Predictions of a model fitted to DFT for known or invented materials (not simulated directly)

Ba₄Sn₂Bi₅ [R3m, rhombohedral]; ML-r²SCAN; heat of formation: -0.78 eV atom⁻¹
CsRbBaCl₄ [P2₁/m, monoclinic]; ML-r²SCAN+rVV10; CBM effective mass: 0.52 m0
Mo (110) deposited on paratellurite-type TeO₂ (101); ML-r²SCAN+rVV10 with HSE06 band edges; electron injection barrier: 1.77 eV
InAs0.0625P0.9375/InAs on GaSb(001); ML-HSE06 with spin–orbit coupling (remark: this method failed a lab check); valence-band offset (InAs₀.₀₆₂₅P₀.₉₃₇₅ minus InAs): -0.21 eV
BiLuO₃/SrSn₀.₂₅Hf₀.₇₅O₃ heterostructure on PbHfO₃(001); an ML model of a dielectric-dependent hybrid with spin–orbit coupling (remark: this method failed a lab check); valence-band offset (BiLuO₃ minus SrHf₀.₇₅Sn₀.₂₅O₃): 1.44 eV
AlVWO₆(30-31) surface [P-31c, trigonal]; ML-r²SCAN; ionization energy: 5.54 eV
IrZn₄C₃ [Pc, monoclinic]; ML-r²SCAN; bulk resistivity at room temperature: 31.5 μΩ cm
GaAs/Au on GaAs0.1875P0.8125(110); ML-HSE06 with spin–orbit coupling (remark: this method failed a lab check); valence-band offset (GaAs minus Au): 0.12 eV